Estimated by a model fitted to DFT

| crystal | space group | system | functional | result |
|---|---|---|---|---|
| theta-Al2O3 | - | N at an O site next to an extra, interstitial C atom | surrogate HSE06 | energy gain upon N_O(-1) + C_i(-2) → N_O–C_i(-3) -0.83 eV |
| bixbyite In2O3 | - | W_In substitutional defect paired with one S atom in place of a host O atom at nearest-neighbour distance | estimated HSE06 | Fermi-level-dependent binding energy at the conduction band's bottom -0.03 eV |
| hexagonal La2O3 | P-3m1 | Ga_La-Cl_i pair | ML-HSE06 | binding energy of the -1 complex 0.81 eV |
| wurtzite BeO | - | interstitial F paired with the N interstitial at nearest-neighbour distance | surrogate HSE06 | pair binding energy (F_i(0) + N_i(+2) → F_i–N_i(+2)) 1.96 eV |
| crystalline InGaZnO4, with Ga and Zn ordered in rows | - | Hf substituting for Ga as a nearest neighbour of an empty Zn lattice site | ML-HSE06 | binding energy (positive if they attract) (between neutral defects) 2.5 eV |
| wurtzite ZnO | P63mc | complex of a cobalt atom at an interstitial site and an extra, interstitial nitrogen atom | surrogate HSE06 | binding energy with pair and constituents neutral 1.88 eV |
| MgO | Fm-3m | Se on O's site next to interstitial vanadium (V, which isn't a vacancy) | surrogate HSE06 hybrid DFT | binding energy Eb (energy cost of separating the pair) for Se_O[0] + vanadium_i[+1] -> (Se_O-vanadium_i)[+1] 0.44 eV |
| zinc-blende InP | F-43m | Re on In's site next to interstitial Cu | ML-HSE06 | Fermi-level-dependent binding energy at the valence band's top -0.47 eV |
| zinc-blende GaAs | - | Hf-on-Ga substitution immediately neighbouring a single Mg atom replacing Ga | surrogate HSE06 | pair binding energy at total charge 0 0.31 eV |
| bulk 2H-MoS2 | - | Ca occupying one Mo site and Zn substituting for Mo side by side | ML-HSE06 | binding energy of the complex formed via Ca_Mo(-1) + Zn_Mo(0) → Ca_Mo–Zn_Mo(-1) 1.26 eV |
| sinoite (Si2N2O) | - | nearest-neighbour pair of the Si monovacancy and an extra Co atom between lattice sites | ML-HSE06 | binding energy with the Fermi level at mid-gap 4.21 eV |
| monoclinic HfO2 | P21/c | Cu_i defect and an interstitial Ni atom on neighbouring sites | estimated HSE06 | binding energy (positive if they attract) (between neutral defects) 0.56 eV |